K16HfSi7Se8S16 (Cm) by ML-r2SCAN+rVV10 → energy of cohesion 3.93 eV/atom
La<sub>3</sub>ScZn<sub>4</sub> (Cmmm) by ML-r2SCAN meta-GGA → energy of cohesion 3.01 eV/atom
ScAg<sub>2</sub>Co<sub>10</sub> (Fmmm) by ML-r2SCAN meta-GGA → energy of cohesion 4.34 eV/atom
Ca2SnSb2 (P63/mmc) by ML-r2SCAN+rVV10 → energy of cohesion 3.47 eV/atom
La<sub>4</sub>AuSe<sub>2</sub> (Cmcm) by ML-r2SCAN meta-GGA → energy of cohesion 5.01 eV/atom
Mg2ZrAl2B3N2 (P21/m) by ML-r2SCAN meta-GGA → energy of cohesion 5.27 eV/atom
bismuth indate (BiInO<sub>3</sub>) (Pnma) by ML-r2SCAN+rVV10 → energy of cohesion 4.41 eV/atom
Al<sub>2</sub>Fe<sub>2</sub>GaF<sub>2</sub>Zn (P1) by ML-r2SCAN meta-GGA → energy of cohesion 3.84 eV/atom